{"formula": "amorphous Ge0.36As0.32Se0.32", "xc": "an ML model of a learned potential", "mass density ρm [g/cm^3]": 4.66}
{"formula": "LaCuMgSe3", "sg": "P1", "xc": "ML-HSE06", "estimated Eg [eV]": 1.84}
{"formula": "zinc-blende ZnTe (100)/tetragonal CdZnTe2 (100) [zincblende (110)] heterojunction", "xc": "ML-r²SCAN+rVV10 with HSE06 band edges", "Ev(ZnTe) - Ev(CdZnTe2) [eV]": 0.06}
{"formula": "Ti3C2Cl2/single-layer PbI2", "xc": "ML-r²SCAN+rVV10 with HSE06 band edges", "remark": "this method failed a lab check", "n-type SBH [eV]": 0.38}
{"formula": "amorphous Ta0.74Mg0.14B0.12O2.17", "xc": "ML-r²SCAN+rVV10", "remark": "a learned potential made the glass", "material density [g/cm^3]": 6.79}
{"formula": "orthorhombic MgLa2SnN4(110) slab", "sg": "Pmn21, #31", "xc": "ML-r2SCAN", "fluorine adsorption energy calculated with the r²SCAN functional [eV]": -1.20}
{"formula": "SrBaCu2S2F2", "sg": "C2", "xc": "ML-r2SCAN", "electron effective mass m* [m_0]": 0.43}
{"formula": "Zr3Ge", "sg": "P42/n", "xc": "ML-r2SCAN", "rigidity modulus [GPa]": 56}